Please note that all values here are machine-learned estimates of the indicated method's results, not actual calculations or measurements. Some random noise has been added.

The value we adopt for the surrogate r2SCAN interfacial work of separation of Ni(001)/RuO2(100) (rutile structure) with B at 5.4 atoms per nm² between film and substrate (remark: not checked against measurements) is 2.12 J/m2.
Density functional theory with surrogate r2SCAN+rVV10 puts the relaxed work of separation for the Rh(111)/LiF(110) (rock salt structure) boundary decorated with F at 6.4 atoms per nm² (remark: this method failed a lab check: a work of adhesion's change between two substrates) at 1.1 J/m2.
For the interface between Sn(100) and Li2O(111) (antifluorite structure) containing 13.7 C atoms per square nanometre (remark: this method failed a lab check: a work of adhesion's change between two substrates), the work of separation after relaxation at the surrogate r2SCAN+rVV10 level of theory is about 0.39 J/m2.
As for Al-ended aluminium diboride-type AlB2(0001) covered first with 0.29 ML of C and then with Tl(0001) (remark: this method has passed no lab check, and failed one on pairs that react), the relaxed separation energy per unit area with surrogate r2SCAN+rVV10 comes out at 1.2 J/m².
Surrogate r2SCAN+rVV10 predicts the relaxed separation work for the Bi(0001)/LaScO3(010) (orthorhombic perovskite structure) stack with 1.14 ML of H between the layers (remark: this method failed a lab check: a work of adhesion's change between two substrates) to be 0.6 J/m2.
Applied to the Ag(001)/wurtzite-type ZnO(10-10) interface with an amount of F equivalent to 1/4 ML (remark: this method failed a lab check: a work of adhesion's change between two substrates), surrogate r2SCAN+rVV10 gives the relaxed separation work (lower of the values for leaving the impurity on the film or on the substrate) as 1.4 J/m².
Result for the Mg(0001)/rock salt-type ZrC(001) stack with Mn at 0.64 monolayer coverage between the layers (remark: this method has passed no lab check, and failed one on pairs that react), surrogate r2SCAN+rVV10 level, interfacial work of separation: 1.8 J/m².
Checked the surrogate r2SCAN+rVV10 relaxed work of separation (cost per unit area of detaching the film, with the impurity on the more favourable face) for an interface holding 0.33 ML of S between Pd(111) and spinel-type MgAl2O4(001) (remark: this method failed a lab check: a work of adhesion's change between two substrates) and got 0.49 J/m².
Estimated impurity-modified work of separation for the Ta(110)-on-Mn5Si3-type Ti5Si3(10-10) interface carrying 13.2 S atoms per square nanometre (remark: not checked against measurements) (surrogate r2SCAN): 2.1 J/m2.
For Ir(001)/Ta2O5(110) (B-type pentoxide structure) with O at a dose of 5.5e14 cm^-2 between film and substrate (remark: this method failed a lab check: a work of adhesion's change between two substrates), the relaxed separation work (lower of the values for leaving the impurity on the film or on the substrate) at the surrogate r2SCAN+rVV10 level of theory is about 1.04 J/m².
Going by surrogate r2SCAN, the relaxed film-substrate work of separation for an interface holding 5.2 atoms of H per square nanometre between Co(0001) and fluorite-type CaF2(111) (remark: not checked against measurements) should be 0.41 J/m².
